A machine-learned model estimated all of the following values to approximate the stated functional; they are not calculations or measurements. Some random noise has been added.

The ML-r2SCAN number for the segregation energy per atom (most stable interface position minus a position inside the semiconductor) of the C_i defect at the HfGe2/Ge(001) interface (remark: an idealized interface) is about -3.7 eV.
The value we adopt for the ML-r2SCAN best-site segregation energy of an interstitial B atom at the junction of RhSi and Si(001) (remark: an idealized interface) is -3.82 eV.
The entry for a substitutional Si atom at the interface of V on Ge(001) (remark: an idealized interface) records the ML-r2SCAN segregation energy (best interface site versus semiconductor bulk, negative values favour pile-up) as about -0.35 eV.
The ML-r2SCAN functional places the interface segregation energy (lowest-energy interface site minus semiconductor bulk site) for Be on the Ge sublattice at the TiSi/Ge(110) interface (remark: an idealized interface) at -0.8 eV.
For the segregation energy per dopant atom for one Mo atom in an interstitial position at the Hf3Si2 (U3Si2 type)/Si(001) interface (remark: an idealized interface), the ML-r2SCAN value is -2.0 eV.
The dopant segregation energy (best interface site relative to the semiconductor interior, negative if the interface is preferred) that ML-r2SCAN assigns to O at an interstitial site sitting between the TiPdGe film and the SiGe(001) surface (remark: an idealized interface) is -0.82 eV.
ML-r2SCAN interfacial segregation energy (energy at the preferred interface site, taking the semiconductor interior as zero) for Zn at a site normally held by Si at the plane of contact between Yb (fcc) and Si(111) (remark: an idealized interface): -1.36 eV.
In the ML-r2SCAN description of the Fe_i defect in the interfacial region of Yb/Si(111) (remark: an idealized interface), the interfacial segregation energy (energy at the preferred interface site, taking the semiconductor interior as zero) is about -2.0 eV.
If ML-r2SCAN is used for an extra Mo atom between lattice sites at the interface that Si(111) forms with Yb3Ge5 (AlB2 type with ordered vacancies) (remark: an idealized interface), the resulting segregation energy (energy change on moving the dopant from inside the semiconductor to its most stable interface site) is -0.7 eV.
ML-r2SCAN predicts the segregation energy (negative when the best interface site is more stable than a site inside the semiconductor) for an interstitial Ag atom sitting between the LaCu2 (relaxed from COD 1524225) film and the Si(001) surface (remark: an idealized interface) to be -3.01 eV.
